Output of a DFT surrogate for possibly hypothetical materials (not first-principles results):

[ML-r2SCAN+rVV10] amorphous Si54Ta46 oxide (remark: a learned potential made the glass): density ρ = 4.70 g/cm3
[ML-r2SCAN+rVV10 with HSE06 band edges] MoTe2 monolayer/In(101) (remark: this method failed a lab check): electron injection barrier = 0.36 eV
[ML-r2SCAN+rVV10] 2L-Bi2Te2Se (remark: this method failed a lab check): work of adhesion = 0.294 J m⁻²
[ML-r2SCAN on a learned potential's paths] Ba4IrO6 [R-3c], Ba migration by the vacancy mechanism, charge: 2, path: the easiest: migration energy = 1.28 eV
[ML-r2SCAN] amorphous SiO2/HfO2 with a mixed-oxide dipole layer (50% Ba, 50% Li, 3.6×10¹⁴ cations/cm²) (remark: a learned potential made the glass; this method failed a lab check; the HfO2 is largely crystalline): gate threshold voltage shift = -1.199 V
[ML-r2SCAN+rVV10] C2/m Pt3Si(10-1) on P63/mcm Hf5Ge3(10-10) (remark: this method failed a lab check): interfacial work of separation = 4.67 J m⁻²
[ML-r2SCAN] hexagonal TaMn6Ge6 (tantalum manganese germanide) [P6/mmm] (remark: without LO-TO splitting): highest phonon wavenumber at q = 0 (without LO–TO splitting) = 347 cm-1
[ML-r2SCAN] hexagonal SrBe3O4 (strontium beryllium oxide) [P-62c], neutral oxygen vacancy (VO), O-rich: formation energy E_f = 7.20 eV